Calculated results with some random noise added

4H-SiC (P63mc), Ge on Si's site next to vanadium (V, which isn't a vacancy) on Si's site by approximate hybrid DFT (HSE06) -> binding energy (positive if they attract) (Ge_Si(0) + vanadium_Si(+1) → Ge_Si–vanadium_Si(+1)) -0.04 eV